{"compound": "AlAs1−xSbx (x = 0.5)/In0.6875Al0.3125As0.25P0.75 interface on InP(001)", "method": "ML-HSE06 + SOC", "remark": "this method failed a lab check", "barrier height for holes going from the first layer to the second layer [eV]": 0.40}
{"compound": "InxGa1−xAs (x = 0.5625)/In0.3125Al0.6875As0.75Sb0.25 interface on In0.125Al0.875Sb(001)", "method": "ML-HSE06 + SOC", "remark": "this method failed a lab check", "barrier height for holes going from the first layer to the second layer [eV]": 0.11}
{"compound": "Cd0.8125Mg0.1875Te/CdS0.125Se0.125Te0.75 on CdTe(001)", "method": "ML-HSE06 + SOC", "remark": "this method failed a lab check", "barrier height for holes going from the first layer to the second layer [eV]": -0.06}
{"compound": "InP/Zn0.75Cd0.25S0.4375Te0.5625 interface on InP(001)", "method": "ML-HSE06 + SOC", "remark": "this method failed a lab check", "barrier height for holes going from the first layer to the second layer [eV]": -0.12}
{"compound": "GaAs1−xPx (x = 0.25)/MgS1−xSex (x = 0.4375) interface on GaAs(110)", "method": "ML-HSE06 + SOC", "remark": "this method failed a lab check", "barrier height for holes going from the first layer to the second layer [eV]": 2.09}
{"compound": "GaAs/GaP interface on GaAs(001)", "method": "ML-HSE06 + SOC", "remark": "this method failed a lab check", "barrier height for holes going from the first layer to the second layer [eV]": 0.28}
{"compound": "InAs1−xSbx (x = 0.125)/InxGa1−xSb (x = 0.25) interface on GaSb(001)", "method": "ML-HSE06 + SOC", "remark": "this method failed a lab check", "barrier height for holes going from the first layer to the second layer [eV]": -0.53}
{"compound": "AlAs0.375Sb0.625/Ge on InP(001)", "method": "ML-HSE06 + SOC", "remark": "this method failed a lab check", "barrier height for holes going from the first layer to the second layer [eV]": -0.61}
{"compound": "InxAl1−xAs (x = 0.125)/ZnSe1−xTex (x = 0.0625) interface on GaAs(001)", "method": "ML-HSE06 + SOC", "remark": "this method failed a lab check", "barrier height for holes going from the first layer to the second layer [eV]": 0.42}
{"compound": "In0.4375Ga0.5625As/GaAs0.125P0.875 on In0.75Ga0.25P(001)", "method": "ML-HSE06 + SOC", "remark": "this method failed a lab check", "barrier height for holes going from the first layer to the second layer [eV]": 0.19}
{"compound": "InAs/In0.5Al0.5As0.5P0.5 on InAs0.9375P0.0625(110)", "method": "ML-HSE06 + SOC", "remark": "this method failed a lab check", "barrier height for holes going from the first layer to the second layer [eV]": 0.23}
{"compound": "Al0.1875Ga0.8125P0.5625Sb0.4375/AlAs1−xSbx (x = 0.8125) interface on InP(001)", "method": "ML-HSE06 + SOC", "remark": "this method failed a lab check", "barrier height for holes going from the first layer to the second layer [eV]": -0.05}